# Estimates from a network trained on simulations for real and hypothetical materials (not simulated directly)

* Hf3Ru4P4 [#1]: ML-r2SCAN C11 324 GPa
* Y4Mg5Si [#65]: ML-r2SCAN C11 77 GPa
* TlRu2O6 [#227]: ML-r2SCAN C11 219 GPa
* Dy2Co2NiSn5S2O8 [#146]: ML-r²SCAN+U C11 127 GPa
* Ti6Ge3Pd9W3C2 [#87]: ML-r2SCAN C11 278 GPa
* K16Sn7GeF32 [#122]: ML-r2SCAN C11 38 GPa
* CH3CoNa3O7V2 [P21/m]: ML-r²SCAN+rVV10 C11 113 GPa
* BaFeInSn2 [I4mm]: ML-r2SCAN C11 83 GPa